Values estimated by a neural network for possibly hypothetical materials:

When (B2O3)0.86(Al2O3)0.14 glass is calculated with ML-r2SCAN+rVV10 (remark: a learned potential made the glass), the formation energy is -2.63 eV/atom. We ran ML-r2SCAN+rVV10 on Si0.53B0.31Ca0.16O0.595N0.727 glass (remark: a learned potential made the glass) and found that its formation energy is -1.87 eV/atom. We ran ML-r2SCAN on glassy Fe48Co23B29 (remark: a learned potential made the glass) and found that its formation energy is -0.02 eV/atom. When amorphous C35N23Si19Ti23 at 2.426 g/cm³ is calculated with ML-r2SCAN+rVV10 (remark: a learned potential made the glass), the formation energy is -0.53 eV/atom. When (Al2O3)0.452(SiO2)0.326(GeO2)0.193(In2O3)0.03 glass is calculated with ML-r2SCAN+rVV10 (remark: a learned potential made the glass), the formation energy is -2.86 eV/atom. When amorphous Hf44La26Mo19Al11 oxide is calculated with ML-r2SCAN+rVV10 (remark: a learned potential made the glass), the formation energy is -3.39 eV/atom. We ran ML-r2SCAN on glassy Fe57Ta9P34 (remark: a learned potential made the glass) and found that its formation energy is -0.23 eV/atom. When Zr0.59Ba0.17La0.12Ga0.12O1.33N0.253 glass is calculated with ML-r2SCAN+rVV10 (remark: a learned potential made the glass), the formation energy is -3.11 eV/atom.